ML-DFT-r2SCAN predicts that CaB$_2$C$_2$ (space group P3m1, No. 156) has a specific heat at constant volume at 298 K of 0.79 J/(g K). ML-r2SCAN+rVV10 gives the (001) surface of C6H3ClN2O5 (space group P21) (from the bulk band edges) an E$_{vac}$ − E$_{CBM}$ of 4.9 eV. ML-DFT-r2SCAN gives CoPt2Cu (space group R-3m) a R at λ = 650 nm of 69 %. ML-DFT-r2SCAN gives AlTiN (space group P-3m1) an imaginary part of the interband dielectric function at 3 eV of 10.